Formula  Symmetry  Case  Functional  Remark  Result
single-layer MoSe₂ supported on ZrSiS  -  -  ML-r2SCAN+rVV10  -  work per unit area to rigidly separate the interface 0.30 J/m²
W(110)/scheelite-structured CaWO₄(001)  -  -  ML-r2SCAN+rVV10 with HSE06 band edges  -  electron barrier height 1.36 eV
BiGaO3/KTaO3 on La0.5Bi0.5AlO3(001)  -  -  an ML model of a dielectric-dependent hybrid + spin-orbit coupling  this method failed a lab check  valence band offset (BiGaO₃ relative to KTaO₃) 1.16 eV
beryllium zirconium nitride Be₂ZrN₂  P6₃/mmc  neutral N vacancy defect, N-rich limit  ML-r2SCAN meta-GGA  -  defect formation enthalpy ΔH_f 4.77 eV
Zr(0001) on YB-ended YB2(11−21) (aluminium diboride structure)  -  -  ML-r2SCAN+rVV10  this method failed a lab check  reversible work per unit area to separate the interface into two free surfaces 3.53 J/m²
hafnium bismuth antimonide Hf₃Bi₂Sb  Cmcm  (201) slab  ML-r2SCAN meta-GGA  -  surface energy 0.99 J/m²
Sn(110) [I4₁/amd]/AlN(101̄0) [P6₃mc] Schottky contact  -  -  ML-r2SCAN+rVV10 with HSE06 band edges  this method failed a lab check  electron barrier height 2.73 eV
lanthanum gold selenide La₂AuSe  Cmcm  -  ML-r2SCAN meta-GGA  -  estimated E_gap 0.00 eV